Surrogate-model predictions

ML-estimated r2SCAN predicts that Si-site Zn with an adjacent Si vacancy, q = -2 in SiC (4H) has a migration energy of 3.74 eV.